{"formula": "CuBiZrSe4", "sg": "Imma, #74", "case": "magnesium replacing copper", "xc": "ML-HSE06", "remark": "further charges may be stable", "ε(1+/0) − E_v [eV]": 0.7}
{"formula": "Rb3NaIrO4", "sg": "C2/c", "case": "(100) surface", "xc": "ML-r2SCAN+rVV10", "γ_surf [J m-2]": 0.5}
{"formula": "AlPS4", "sg": "P-42c", "case": "Si on Al's site", "xc": "ML-r2SCAN+rVV10 with HSE06 band edges", "remark": "further charges may be stable", "ε(1+/0) − E_v [eV]": 2.3}
{"formula": "In0.1875Al0.125Ga0.6875As/Al0.5Ga0.5As on GaAs(110)", "xc": "ML-HSE06 + spin-orbit coupling", "remark": "this method failed a lab check", "barrier height for holes going from In0.1875Al0.125Ga0.6875As to Al0.5Ga0.5As [eV]": 0.3}